Calculated results with some random noise added

bulk hexagonal BN, Be substituting for B directly beside a vacancy on the B sublattice
functional: approximate HSE06
remark: Be_B–v_B(-3) may not be converged; Be_B–v_B(-4) may not be converged; Be_B–v_B can rearrange into a lower defect
thermodynamic charge transition level (-3/-4) from the valence band: 5.56 eV

wurtzite GaN (P63mc), empty Ga lattice site and the Zn_Ga substitutional defect side by side
functional: approximate HSE06
remark: Zn_Ga–v_Ga can rearrange into a lower defect
(-1/-2) level measured from the valence band maximum: 2.18 eV

diamond cubic Si (Fd-3m), substitutional Pt on the Si sublattice next to Sb at a Si site
functional: approximate HSE06
transition level above valence band (0/-1): 0.55 eV

alpha-Al2O3, nearest-neighbor pair of Ge substituting for Al and substitutional Ge on the Al sublattice
functional: approximate HSE06
0/-2 charge-state transition energy above the VBM: 5.75 eV

Hf0.5Zr0.5O2 in hafnia's polar orthorhombic form, with Hf and Zr in alternate (001) planes, complex of magnesium in place of one hafnium atom and tungsten substituting for hafnium
functional: approximate HSE06
transition level for 0/-1 relative to the VBM: 3.36 eV

low quartz (SiO2), nearest-neighbour pair of a single O interstitial and the S_O substitutional defect
functional: approximate HSE06
transition level above valence band (+1/0): 2.32 eV

C (Fd-3m), Mg substituting for C paired with a missing C atom
functional: approximate HSE06
location of ε(-1/-2) above the valence band edge: 2.85 eV

polar orthorhombic HfO2, nearest-neighbour configuration of substitutional Sr on the Hf site and F at a site normally held by O
functional: approximate HSE06
remark: the host may rearrange around F_O–Sr_Hf(+1)
thermodynamic charge transition level (+1/-1) from the valence band: 1.11 eV

2H-AlN, Mg on Al's site next to a vacancy of N
functional: approximate HSE06
+2/+1 level, VBM-referenced: 1.09 eV

4H-SiC, first-neighbour pair formed by the Si vacancy and P occupying one Si site
functional: approximate HSE06
remark: P_Si–v_Si can rearrange into a lower defect
-2/-3 level, VBM-referenced: 2.42 eV

zinc-blende InP, P vacancy
functional: approximate HSE06
+1/-1 charge-state transition energy above the VBM: 1.24 eV

β-Si3N4 (P63/m), Al on Si's site next to C on Si's site
functional: approximate HSE06
energy of the 0/-1 transition above the valence band top: 0.78 eV

CaF2 (Fm-3m), Ca vacancy
functional: approximate HSE06
remark: the host may rearrange around v_Ca(0)
thermodynamic 0/-1 level above the valence band: 1.65 eV

InGaZnO4 (P2/m), N_O substitution, an ordered alloy
functional: approximate HSE06
remark: N_O(+5) may not be converged; N_O(+4) may not be converged
+5/+4 level relative to the VBM: 0.45 eV

sinoite (Si2N2O), B substituting for Si and B at a site normally held by Si on neighbouring sites
functional: approximate HSE06
transition level above valence band (-1/-2): 2.57 eV

cubic In2O3, N substituting for O beside a Mg_In substitution
functional: approximate HSE06
remark: at or just beyond a band edge in HSE06
-1/-2 charge-state transition energy above the VBM: 2.74 eV

tetragonal SrTiO3 (I4/mcm), La on Sr's site next to Mg on Ti's site
functional: approximate HSE06
remark: sensitive to the host's soft mode; the perfect host can distort, which the reference lacks; the host may rearrange around La_Sr–Mg_Ti(+1)
ε(+1/-1) above the valence band maximum: 0.48 eV

wurtzite BeO (P63mc), lithium replacing a beryllium atom
functional: approximate HSE06
0/-1 level, VBM-referenced: 0.89 eV

bulk 2H-MoS2, complex of W on the Mo site and a H atom at an interstitial site
functional: approximate HSE06
ε(0/-1) referenced to the valence band edge: 1.32 eV

cubic Y2O3 (Ia-3), Hf on Y's site next to a vacancy of O
functional: approximate HSE06
(-1/-2) level measured from the valence band maximum: 5.48 eV

monoclinic ZrO2, Nb_Zr-Si_Zr pair
functional: approximate HSE06
remark: some electrons of Nb_Zr–Si_Zr(-2) may be the host's own
(-1/-2) level measured from the valence band maximum: 5.04 eV

ZrSiO4 (I41/amd), vacancy on the O sublattice as a nearest neighbour of H at an interstitial site
functional: approximate HSE06
remark: the atom fills the vacancy
+3/+1 thermodynamic level (from VBM): 2.2 eV

hexagonal La2O3 (P-3m1), hafnium on the lanthanum site paired with a Hf_La substitution
functional: approximate HSE06
position of the +2/0 level above the VBM: 5.34 eV

beta-Ga2O3, one Zr atom in place of a host Ga atom in the first coordination shell of Cl substituting for O
functional: approximate HSE06
remark: the host may rearrange around Cl_O–Zr_Ga(0); at or just beyond a band edge in HSE06
transition level for +2/0 relative to the VBM: 4.86 eV

CuAu-I ordered InGaAs2, vacancy on the Ga sublattice in the first coordination shell of the Si_Ga substitutional defect, an ordered alloy
functional: approximate HSE06
remark: Si_Ga–v_Ga(-2) can rearrange into a lower defect; Si_Ga–v_Ga can rearrange into a lower defect
transition level above valence band (-1/-2): 0.6 eV

HfSiO4 (I41/amd), Si on Hf's site next to interstitial H
functional: approximate HSE06
ε(+1/-1) − E_V: 3.89 eV

zinc-blende GaP (F-43m), Si on Ga's site next to a vacancy of P
functional: approximate HSE06
remark: Si_Ga–v_P can rearrange into a lower defect
+2/0 thermodynamic level (from VBM): 0.86 eV

rhombohedral LaAlO3 (R-3c), Ca_La substitutional defect immediately neighbouring a single Sr atom replacing La
functional: approximate HSE06
ε(-1/-2) referenced to the valence band edge: 0.2 eV

zinc-blende SiGe, first-neighbour pair formed by the Si monovacancy and Sb at a site normally held by Si, an ordered alloy
functional: approximate HSE06
remark: Sb_Si–v_Si(+1) can rearrange into a lower defect; Sb_Si–v_Si(0) can rearrange into a lower defect; Sb_Si–v_Si can rearrange into a lower defect
thermodynamic +1/0 level above the valence band: 0.43 eV

zinc-blende ZnSe, Li at a site normally held by Zn and one Li atom in place of a host Zn atom on neighbouring sites
functional: approximate HSE06
0/-2 thermodynamic level (from VBM): 1.06 eV

rock-salt MgO, Al_Mg-B_Mg complex
functional: approximate HSE06
remark: Al_Mg–B_Mg(-1) has rearranged away from the named sites; Al_Mg–B_Mg(-3) can rearrange into a lower defect; Al_Mg–B_Mg(-3) has rearranged away from the named sites; the host may rearrange around Al_Mg–B_Mg(-3); some electrons of Al_Mg–B_Mg(-3) may be the host's own; Al_Mg–B_Mg can rearrange into a lower defect
ε(-1/-3) − E_V: 6.17 eV

zinc-blende AlAs (F-43m), vacant Al site
functional: approximate HSE06
remark: v_Al can rearrange into a lower defect
transition level above valence band (-2/-3): 0.89 eV